## orthorhombic Ag2Sr2SeTeF2 (Pmma)
ML-DD-RSH-CAM with spin-orbit coupling results
estimated band gap: 2.47 eV

## orthorhombic LaZnMgOF5 (Pca2_1)
ML-HSE06 results
estimated band gap: 5.81 eV